A fitted model's guesses for known or invented materials

ML-DD-RSH-CAM gives an arsenic-site vacancy in BeZnSi2As4 in No. 82 (remark: further charges may be stable) a donor level (1+/0) above Ev of 0.51 eV.

ML-HSE gives TlY(SeO4)2 in No. 15 (remark: without LO-TO splitting) a highest-frequency Γ mode without LO–TO splitting of 967 1/cm.

ML-r²SCAN+rVV10 predicts that a SrZnO2(101) [Pnma]/ScSe(100) [Fm-3m] junction (remark: this method failed a lab check) has a work of separation W_sep of 1.19 J/m2.

ML-r²SCAN predicts that In2Ga13RhO24 in No. 1 has an ε∞ (r2SCAN) of 4.14.